{"compound": "cadmium manganese oxide (Cd₂MnO₃)", "space_group": "C2/c", "system": "at a temperature of 300 K", "method": "ML-r2SCAN+U", "isochoric heat capacity [MJ/(m³ K)]": 2.8}